| compound | functional | electron injection barrier [eV] |
|---|---|---|
| Zn(0001) on LaInO3(010) (orthorhombic perovskite structure) | ML-r2SCAN+rVV10 with HSE06 band edges | 1.53 |